Estimated by a model fitted to DFT

Task: estimate the ML-predicted HSE06 result for a substitutional Cd impurity at the Hf site complexed with a substitutional Mg impurity at the Hf site in monoclinic hafnia in P2_1/c, No. 14 (remark: shallow levels aren't counted).
Answer: (-1/-2) CTL above the VBM 1.39 eV

Q: What does ML-estimated HSE06 give for a substitutional Ga impurity at the O site complexed with the Be interstitial in anatase (titanium dioxide)?
A: The Eb ((Ga_O-Be_i) (q = +7) from Ga_O (q = +5) + Be_i (q = +2), isolated defects minus complex) is -0.76 eV.

Q: What does estimated HSE06 give for the Co interstitial complexed with the N interstitial in rutile germania in P4_2/mnm, No. 136 (remark: shallow levels aren't counted)?
A: The (+2/+1) CTL above the VBM is 1.87 eV.

Task: estimate the ML-HSE06 result for a substitutional Mn impurity at the C site complexed with a substitutional Pt impurity at the Si site in 4H-silicon carbide in P6_3mc, No. 186 (remark: shallow levels aren't counted).
Answer: (+2/+1) CTL above the VBM 0.47 eV

Q: What does ML-HSE06 give for a substitutional Ag impurity at the Al site complexed with the O vacancy in rhombohedral LAO?
A: The Eb ((Ag_Al-V_O) (q = 0) from Ag_Al (q = -2) + V_O (q = +2), isolated defects minus complex) is 1.53 eV.

Q: What does ML-HSE06 give for a substitutional Br impurity at the O site complexed with a substitutional W impurity at the Sn site in rutile tin dioxide in P4_2/mnm, No. 136 (remark: shallow levels aren't counted)?
A: The (+2/+1) CTL below the CBM is 0.76 eV.

Task: estimate the estimated HSE06 result for a substitutional Ba impurity at the Zn site complexed with the Cu interstitial in zinc selenide (remark: shallow levels aren't counted).
Answer: (+1/-1) CTL above the VBM 2.33 eV

Q: What does estimated HSE06 give for Cl on O's site next to interstitial Cr in theta-Al2O3 in C2/m (remark: shallow levels aren't counted)?
A: The (+1/0) CTL above the VBM is 5.54 eV.

Task: estimate the ML-HSE06 result for a substitutional Cl impurity at the N site complexed with a substitutional Sr impurity at the B site in h-boron nitride in P6_3/mmc, No. 194 (remark: shallow levels aren't counted).
Answer: (0/-1) CTL above the VBM 4.3 eV

Q: What does ML-predicted HSE06 give for a substitutional Hf impurity at the In site complexed with a substitutional W impurity at the In site in bixbyite indium(III) oxide (remark: shallow levels aren't counted)?
A: The (+4/+3) CTL above the VBM is 2.22 eV.

Q: What does estimated HSE06 give for the K interstitial complexed with a Te interstitial in zinc telluride?
A: The Eb (Fermi energy at the valence band edge, isolated defects minus complex) is -0.16 eV.

Task: estimate the ML-HSE06 result for a substitutional Al impurity at the Ga site complexed with the Fe interstitial in gallium arsenide.
Answer: Eb (Fermi energy at the valence band edge, isolated defects minus complex) 0.06 eV

Task: estimate the ML-HSE06 result for Be on Ga's site next to Zn on In's site in CuAu-I ordered InGaAs2 in P-4m2 (an ordered alloy).
Answer: Eb (neutral pair from neutral constituents, isolated defects minus complex) -0.33 eV

Q: What does ML-r²SCAN give for vacancy-assisted diffusion of substitutional N on O sites in tetragonal STO (q=-1)?
A: The migration barrier is 2.34 eV.

Q: What does surrogate r²SCAN give for vacancy-assisted diffusion of substitutional Cl on Ta sites in bcc tantalum?
A: The migration barrier is 1.14 eV.

Q: What does surrogate HSE06 give for a substitutional As impurity at the Hf site complexed with a substitutional Ta impurity at the Hf site in monoclinic ordered Hf0.5Zr0.5O2 in Pc, No. 7 (an ordered alloy)?
A: The Eb ((As_Hf-Ta_Hf) (q = -2) from As_Hf (q = -2) + Ta_Hf (q = 0), isolated defects minus complex) is 0.58 eV.